Approximate values from a learned model for materials that may not exist (not calculations)

HfSiS/GeS monolayer
functional: ML-r²SCAN+rVV10 with HSE06 band edges
remark: this method failed a lab check
electron barrier: 1.54 eV